Neural-network predictions for known or invented materials.

ML-DFT (r2SCAN) run on MgGdCoAl [F-43m] (remark: without LO-TO splitting) finished: maximum zone-center phonon frequency (no LO-TO splitting) = 282 cm⁻¹